Calculated results with some random noise added

Within approximate hybrid DFT (HSE06), the Al–Li complex (Al_{Si}–Li_{i}) in alpha-quartz SiO2 is found to have a trap level E_t − E_v (0/+) of 0.25 eV. Within approximate hybrid DFT (HSE06), the La–Sn complex (La_{Hf}–Sn_{Hf}) in monoclinic HfO2 (P21/c, monoclinic) is found to have a trap level E_t − E_v (−/0) of 0.96 eV. The Mg–Sc complex (Mg_{Si}–Sc_{Si}) in 4H-SiC was studied in approximate hybrid DFT (HSE06), where its trap level E_t − E_v (−/0) equals 0.9 eV. Within approximate hybrid DFT (HSE06), the Y–vacancy complex (Y_{Al}–V_{Al}) in AlN (remark: Y_Al–v_Al can rearrange into a lower defect) is found to have a trap level E_t − E_v (3−/2−) of 2.81 eV. C on O's site next to C on O's site in α-Al2O3 (R-3c) was studied in approximate hybrid DFT (HSE06) (remark: a level of C_O–C_O may be missing), where its trap level E_t − E_v (−/0) equals 4.4 eV. The Zn–vacancy complex (Zn_{Ga}–V_{Ga}) in GaN was studied in approximate hybrid DFT (HSE06) (remark: Zn_Ga–v_Ga(+1) can rearrange into a lower defect; the host may rearrange around Zn_Ga–v_Ga(+1); Zn_Ga–v_Ga(0) can rearrange into a lower defect; the host may rearrange around Zn_Ga–v_Ga(0); Zn_Ga–v_Ga can rearrange into a lower defect), where its trap level E_t − E_v (0/+) equals 0.67 eV. An In substitutional (In_{Si}) in Si was studied in approximate hybrid DFT (HSE06), where its trap level E_t − E_v (−/0) equals 0.85 eV.